## AlZrCu2Ge4 [P4mm]
ML-DFT-r2SCAN results
elastic stiffness C12: 81 GPa

## BaMgO2 [Pnma]
ML-DFT-r2SCAN results
α_h: 6.2

## Er5In2Sb2 [Cmce]
ML-DFT-r2SCAN results
total solar absorptance of an opaque surface: 52.7 %

## Ba2RaNb2N4O18 [P2_1/c]
ML-DFT-r2SCAN results
elastic stiffness C12: 26 GPa